Rough figures, taken from calculations and perturbed at random.

Density functional theory with approximate HSE06 hybrid DFT puts the binding energy (positive if they attract) (Fermi level at mid-gap) for a silicon vacancy next to an oxygen-for-carbon substitution in zinc-blende SiC (remark: v_Si can rearrange into a lower defect) at 2.8 eV.
Approximate HSE06 hybrid DFT | a magnesium-for-boron substitution next to a carbon-for-boron substitution in c-BN | binding energy (positive if they attract) (between neutral defects) | about 5.46 eV
The energy relative to the main interface site (in place of Ga, in the interior of GaN) obtained with approximate r2SCAN meta-GGA for interfacial In occupying Al or Ga lattice sites in the AlN/GaN(0001) heterostructure (2.85×10¹⁴ cm⁻²) is about 0.2 eV.
For a system consisting of an InxAl1−xP (x = 0.4375)/MgS heterostructure (substrate: GaAs(110)) (remark: this method failed a lab check: barrier for electrons), the approximate HSE06 + SOC electron barrier from the first layer into the second is about 0.23 eV.
When Pd in Ir at 500 K is treated with approximate r2SCAN meta-GGA, the free energy of segregation to grain boundaries is about -0.6 eV.
System: In in place of Ge or Si at the interface of Si on Si0.75Ge0.25(001) (1.66×10¹⁴ per cm²) (remark: the alloy is an ordered stand-in); functional: approximate r2SCAN meta-GGA; segregation energy (from the interior of Si): about -0.15 eV.
The approximate HSE06 hybrid DFT prediction for the metastable transition level above valence band (0/-1) of an oxygen-for-arsenic substitution next to a boron-for-gallium substitution in zinc-blende GaAs is about 0.54 eV.
